{"compound": "amorphous BiTaGaSiOx (Bi:Ta:Ga:Si = 28:26:25:21)", "method": "ML-r2SCAN+rVV10", "remark": "a learned potential made the glass", "Young's modulus E [GPa]": 68}
{"compound": "amorphous titanium silicon oxide (Si/(Ti+Si) = 0.31)", "method": "ML-r2SCAN+rVV10", "remark": "a learned potential made the glass", "Young's modulus E [GPa]": 91}
{"compound": "amorphous TaGaSiOx (Ta:Ga:Si = 73:23:4)", "method": "ML-r2SCAN+rVV10", "remark": "a learned potential made the glass", "Young's modulus E [GPa]": 88}
{"compound": "amorphous Ge42Si17Se41", "method": "ML-r2SCAN+rVV10", "remark": "a learned potential made the glass", "Young's modulus E [GPa]": 40.3}
{"compound": "amorphous Sn–H (66 at.% Sn and 34 at.% H, ρ = 2.053 g/cm³)", "method": "ML-r2SCAN+rVV10", "remark": "a learned potential made the glass", "Young's modulus E [GPa]": 51.8}
{"compound": "amorphous Co–Ta–B (72 at.% Co, 3 at.% Ta and 25 at.% B)", "method": "ML-r²SCAN", "remark": "a learned potential made the glass; the modulus is about 15% above a fully relaxed glass's", "Young's modulus E [GPa]": 195}
{"compound": "amorphous YSrZrHfOx (Y:Sr:Zr:Hf = 68:14:13:5)", "method": "ML-r2SCAN+rVV10", "remark": "a learned potential made the glass", "Young's modulus E [GPa]": 105}
{"compound": "amorphous Mo–Ta–Co–B (39 at.% Mo, 20 at.% Ta, 19 at.% Co and 22 at.% B)", "method": "ML-r²SCAN", "remark": "a learned potential made the glass; the modulus is about 15% above a fully relaxed glass's", "Young's modulus E [GPa]": 209}
{"compound": "amorphous SiBC (atomic ratio Si:B:C = 9:29:62, ρ = 2.629 g/cm³)", "method": "ML-r2SCAN+rVV10", "remark": "a learned potential made the glass", "Young's modulus E [GPa]": 318}
{"compound": "amorphous In–Ge–Se (9 at.% In, 13 at.% Ge and 78 at.% Se)", "method": "ML-r2SCAN+rVV10", "remark": "a learned potential made the glass", "Young's modulus E [GPa]": 16.3}
{"compound": "amorphous Si0.103C0.795N0.103:H (22 at.% H, ρ = 2.733 g/cm³)", "method": "ML-r2SCAN+rVV10", "remark": "a learned potential made the glass", "Young's modulus E [GPa]": 353}
{"compound": "amorphous Rh63O20Co17", "method": "ML-r²SCAN", "remark": "a learned potential made the glass; the modulus is about 15% above a fully relaxed glass's", "Young's modulus E [GPa]": 114}
{"compound": "amorphous ZnBiZrOx (Zn:Bi:Zr = 43:40:17)", "method": "ML-r2SCAN+rVV10", "remark": "a learned potential made the glass", "Young's modulus E [GPa]": 66}
{"compound": "amorphous P–N–O (54 at.% P, 34 at.% N and 12 at.% O, ρ = 2.552 g/cm³)", "method": "ML-r2SCAN+rVV10", "remark": "a learned potential made the glass", "Young's modulus E [GPa]": 135}
{"compound": "amorphous Si53Mg18Ca16B13 oxide", "method": "ML-r2SCAN+rVV10", "remark": "a learned potential made the glass", "Young's modulus E [GPa]": 70}
{"compound": "amorphous Si-La-Zr-O-N (cation ratio Si:La:Zr = 63:23:14, N/(N+O) = 0.34)", "method": "ML-r2SCAN+rVV10", "remark": "a learned potential made the glass", "Young's modulus E [GPa]": 108}
{"compound": "amorphous SnZrZnGaOx (Sn:Zr:Zn:Ga = 66:17:12:5)", "method": "ML-r2SCAN+rVV10", "remark": "a learned potential made the glass", "Young's modulus E [GPa]": 127}
{"compound": "amorphous Ag–Ti–Te (12 at.% Ag, 3 at.% Ti and 85 at.% Te)", "method": "ML-r2SCAN+rVV10", "remark": "a learned potential made the glass", "Young's modulus E [GPa]": 25.4}
{"compound": "amorphous Ge12Se61Ga27", "method": "ML-r2SCAN+rVV10", "remark": "a learned potential made the glass", "Young's modulus E [GPa]": 27.8}
{"compound": "amorphous LuMgZrOx (Lu:Mg:Zr = 43:39:18)", "method": "ML-r2SCAN+rVV10", "remark": "a learned potential made the glass", "Young's modulus E [GPa]": 125}
{"compound": "amorphous InSiGaOx (In:Si:Ga = 69:19:12)", "method": "ML-r2SCAN+rVV10", "remark": "a learned potential made the glass", "Young's modulus E [GPa]": 99}
{"compound": "amorphous Ge–As–Se (32 at.% Ge, 25 at.% As and 43 at.% Se)", "method": "ML-r2SCAN+rVV10", "remark": "a learned potential made the glass", "Young's modulus E [GPa]": 25.9}
{"compound": "amorphous Ni–H (74 at.% Ni and 26 at.% H, ρ = 1.771 g/cm³)", "method": "ML-r2SCAN+rVV10", "remark": "a learned potential made the glass", "Young's modulus E [GPa]": 104}
{"compound": "amorphous Mo–Zr–Si (14 at.% Mo, 13 at.% Zr and 73 at.% Si)", "method": "ML-r²SCAN", "remark": "a learned potential made the glass; the modulus is about 15% above a fully relaxed glass's", "Young's modulus E [GPa]": 136}
{"compound": "amorphous silicon titanium oxide (Ti/(Si+Ti) = 0.39)", "method": "ML-r2SCAN+rVV10", "remark": "a learned potential made the glass", "Young's modulus E [GPa]": 67}
{"compound": "amorphous P-Si-O-N (cation ratio P:Si = 78:22, N/(N+O) = 0.5)", "method": "ML-r2SCAN+rVV10", "remark": "a learned potential made the glass", "Young's modulus E [GPa]": 126}
{"compound": "amorphous Hf54Si24Ba19Al3 oxide", "method": "ML-r2SCAN+rVV10", "remark": "a learned potential made the glass", "Young's modulus E [GPa]": 90}
{"compound": "amorphous TiSiYNbOx (Ti:Si:Y:Nb = 41:25:23:11)", "method": "ML-r2SCAN+rVV10", "remark": "a learned potential made the glass", "Young's modulus E [GPa]": 100}
{"compound": "amorphous AlBNbOx (Al:B:Nb = 67:17:16)", "method": "ML-r2SCAN+rVV10", "remark": "a learned potential made the glass", "Young's modulus E [GPa]": 127}
{"compound": "amorphous Ta56B35Cr9 oxide", "method": "ML-r2SCAN+rVV10", "remark": "a learned potential made the glass", "Young's modulus E [GPa]": 74}
{"compound": "amorphous Zr-La-Ti-O-N (cation ratio Zr:La:Ti = 72:16:12, N/(N+O) = 0.44)", "method": "ML-r2SCAN+rVV10", "remark": "a learned potential made the glass", "Young's modulus E [GPa]": 132}
{"compound": "amorphous NbSiHfOx (Nb:Si:Hf = 52:25:23)", "method": "ML-r2SCAN+rVV10", "remark": "a learned potential made the glass", "Young's modulus E [GPa]": 74}